Machine-learning estimates, not calculations

| Formula | Method | Remark | Work of separation [J m-2] |
|---|---|---|---|
| TiSi2(010) (Fddd) on top of tetragonal In(110) | ML-r²SCAN+rVV10 | - | 1.58 |
| tetragonal ZnF2(100) on top of tetragonal BaHI(001) | ML-r²SCAN+rVV10 | - | 0.56 |
| orthorhombic YGe3(001) on top of tetragonal Ba2Nb5O9(001) | ML-r²SCAN+rVV10 | - | 1.1 |
| Cr(110) on PdSi(011) (MnP structure) | ML-r²SCAN+rVV10 | this method has passed no lab check, and failed one on pairs that react | 3.28 |
| cubic Ni(110) on top of orthorhombic Ba2PdF6(100) | ML-r²SCAN+rVV10 | this method failed a lab check: work of separation | 0.97 |
| Fddd TiSi2(111) on Pm-3m ScPd3(100) | ML-r²SCAN+rVV10 | - | 3.62 |
| Al(001)/B-ended ScB2(0001) interface | ML-r²SCAN+rVV10 | this method has passed no lab check, and failed one on pairs that react | 3.94 |
| cubic YPt3(110) on top of orthorhombic FeAl3Si2(001) | ML-r²SCAN+rVV10 | - | 5.02 |
| AgMg(110)/Mo2N(100) interface | ML-r²SCAN+rVV10 | this method has passed no lab check, and failed one on pairs that react | 2.19 |
| cubic ZnSe(100) on top of hexagonal KSnAs(10-10) | ML-r²SCAN+rVV10 | - | 0.58 |
| cubic CdTe(100) on top of rhombohedral AgInO2(01-12) | ML-r²SCAN+rVV10 | - | 0.69 |
| orthorhombic Co2Si(100) on top of tetragonal Ta5Si3(110) | ML-r²SCAN+rVV10 | - | 5.44 |